Machine-learning estimates, not calculations

Task: estimate the surrogate HSE06 result for S incorporated on the O sublattice complexed with a Ga monovacancy in InGaZnO₄ [P2/m] (atomically ordered alloy).
Answer: binding energy (positive if they attract) (Fermi level at the conduction band's bottom) 0.75 eV

Q: What does estimated HSE06 give for Sn incorporated on the C sublattice complexed with the vanadium interstitial in 4H-SiC [P6₃mc] (remark: shallow levels aren't counted)?
A: The transition level above valence band (+1/0) is 2.43 eV.

Q: What does ML-HSE06 give for Mn on Zr's site next to interstitial Co in monoclinic ZrO2 [P21/c]?
A: The binding energy (positive if they attract) (Mn_Zr(+1) + Co_i(+3) → Mn_Zr–Co_i(+4)) is -0.16 eV.

Q: What does estimated HSE06 give for S incorporated on the O sublattice complexed with an O monovacancy in Si₂N₂O [Cmc2₁]?
A: The binding energy (positive if they attract) (S_O(0) + v_O(+2) → S_O–v_O(+2)) is 0.33 eV.

Q: What does surrogate HSE06 give for As on O's site next to a vacancy of O in cubic Y2O3 [Ia-3] (remark: shallow levels aren't counted)?
A: The transition level above valence band (+7/+5) is 0.41 eV.

Q: What does surrogate HSE06 give for Ti incorporated on the Ga sublattice complexed with the Li interstitial in monoclinic Ga₂O₃?
A: The binding energy (positive if they attract) (Fermi level at the conduction band's bottom) is 0.03 eV.

Q: What does ML-estimated r2SCAN give for interstitial C diffusion in CdTe (q=+4)?
A: The migration barrier is 1.2 eV.

Q: What does ML-estimated HSE06 give for interstitial Zn diffusion in β-Si₃N₄ [P6₃/m] (q=0)?
A: The migration barrier is 0.14 eV.

Q: What does surrogate HSE06 give for B incorporated on the Si sublattice complexed with the Mn interstitial in HfSiO₄ [I4₁/amd]?
A: The binding energy (positive if they attract) (Fermi level at mid-gap) is 1.56 eV.

Task: estimate the ML-estimated HSE06 result for As incorporated on the B sublattice complexed with Mg incorporated on the B sublattice in h-BN [P6₃/mmc].
Answer: binding energy (positive if they attract) (between neutral defects) 2.36 eV

Q: What does ML-predicted HSE06 give for Hf on Al's site next to Mg on Al's site in zinc-blende AlAs [F-43m]?
A: The binding energy (positive if they attract) (Hf_Al(+1) + Mg_Al(-1) → Hf_Al–Mg_Al(0)) is 0.39 eV.

Task: estimate the ML-predicted HSE06 result for O on C's site next to interstitial K in C [Fd-3m] (remark: shallow levels aren't counted).
Answer: transition level above valence band (+2/+1) 0.56 eV

Task: estimate the estimated HSE06 result for Cl incorporated on the P sublattice complexed with Ga incorporated on the P sublattice in InP (remark: shallow levels aren't counted).
Answer: transition level above valence band (+3/+2) 0.02 eV

Task: estimate the estimated HSE06 result for Be incorporated on the In sublattice complexed with Mg incorporated on the In sublattice in bixbyite In₂O₃ [Ia-3] (remark: shallow levels aren't counted).
Answer: transition level above valence band (+2/+1) 0.27 eV

Task: estimate the surrogate r2SCAN result for interstitial C diffusion in rutile SnO₂ [P4₂/mnm] (q=+2).
Answer: migration barrier 1.36 eV

Task: estimate the ML-HSE06 result for Hf incorporated on the Zn sublattice complexed with Zr incorporated on the Zn sublattice in ZnTe.
Answer: binding energy (positive if they attract) (between neutral defects) 0.36 eV

Task: estimate the ML-HSE06 result for B incorporated on the Ga sublattice complexed with Ge incorporated on the Ga sublattice in GaAs.
Answer: binding energy (positive if they attract) (Fermi level at the valence band's top) -0.03 eV

Q: What does ML-predicted HSE06 give for Sc incorporated on the Cu sublattice complexed with Sn incorporated on the Cu sublattice in cuprite Cu₂O?
A: The binding energy (positive if they attract) (Fermi level at mid-gap) is 0.01 eV.

Task: estimate the surrogate HSE06 result for interstitial Fe next to interstitial K in alpha-quartz SiO2 [P3221].
Answer: binding energy (positive if they attract) (between neutral defects) 1.26 eV

Task: estimate the ML-HSE06 result for Lu incorporated on the Hf sublattice complexed with Sr incorporated on the Hf sublattice in polar orthorhombic HfO₂ [Pca2₁].
Answer: binding energy (positive if they attract) (Lu_Hf(0) + Sr_Hf(+1) → Lu_Hf–Sr_Hf(+1)) 0.41 eV

Task: estimate the estimated HSE06 result for Ni on Al's site next to Ti on Al's site in wurtzite AlN [P63mc].
Answer: binding energy (positive if they attract) (Ni_Al(-1) + Ti_Al(+1) → Ni_Al–Ti_Al(0)) 0.62 eV

Task: estimate the estimated HSE06 result for Mg on Ga's site next to interstitial O in wurtzite GaN [P63mc].
Answer: binding energy (positive if they attract) (Mg_Ga(-1) + O_i(0) → Mg_Ga–O_i(-1)) 0.42 eV

Q: What does ML-HSE06 give for Cl on S's site next to Li on Mo's site in 2H-MoS2 [P63/mmc]?
A: The binding energy (positive if they attract) (Cl_S(+1) + Li_Mo(-1) → Cl_S–Li_Mo(0)) is 1.61 eV.

Task: estimate the ML-estimated HSE06 result for In incorporated on the Ca sublattice complexed with Na incorporated on the Ca sublattice in fluorite CaF₂.
Answer: binding energy (positive if they attract) (Fermi level at the conduction band's bottom) -0.32 eV